Estimates, from a fitted model

# ML-estimated average atomic volume [Å³ per atom]
TbGaSi: 19.64
Ag2AlLuO4: 13.19
Zn2B4Se13: 22.9
Zn7Si4H2O16: 11.89
Sr3GaSe4Br: 28.1
Y3MnV8O16: 11.10
Li2TeI6: 35.3
Ba2DyTaO6 [Fm-3m]: 15.15
Sb4Te2.79S0.21: 31.1
Ni2Ti3O8: 10.37
Sn0.05C7.95H10K2N2Zn: 11.85
V2Fe3PbI2O8: 17.19
C4CoH3N3S2: 14.05
Te0.75Ge0.25O2: 14.28
CeOs2: 18.58
Ca3Cr2P4O16: 12.09
Rb2In2P2S9: 26.6
CdCuP2O7: 11.64
CeIn2: 27.6
LaSeO: 21.2
Fe2PBrO4: 14.23
CsTb2CuS4: 24.4
Rb2PtC4Br2O4: 22.5
K2Mn2Te3O12 [P213]: 14.00